Estimates from a network trained on simulations (not simulated directly).

crystal & symmetry & system & method & remark & result \\
\hline
rhombohedral Ac2PI2 & R-3m, #166 & - & ML-LDA & - & energy of formation -1.57 eV/atom \\
Sr2In2O5(100) (Ima2)/ZrSiO4(100) (I41/amd) junction & - & - & ML-r²SCAN+rVV10 with HSE06 band edges & - & valence offset (film less substrate) 2.75 eV \\
Sc6Rh2Ag & Immm & (103) surface & ML-r2SCAN & - & work function 3.37 eV \\
cubic Mg3BeTe4(100) & P-43m, #215 & from the bulk band edges & ML-r²SCAN+rVV10 & - & ionization energy 6.74 eV \\
cubic Mg3Pd2Al & Fd-3m, #227 & - & ML-r2SCAN & - & plasma frequency 4.44 eV \\
monoclinic La4Mg3CdGa4Te16 & P2/m, #10 & - & ML-HSE06 & - & predicted band gap 1.24 eV \\
ScTe(10-10) (P63/mmc)/ZrO2(111) (Fm-3m) interface & - & - & ML-r²SCAN+rVV10 with HSE06 band edges & this method failed a lab check & electron barrier 0.36 eV \\
orthorhombic Mg4AlRuO8 & Cmmm, #65 & - & ML-r²SCAN and HSE06 & - & electronic permittivity 4.04 \\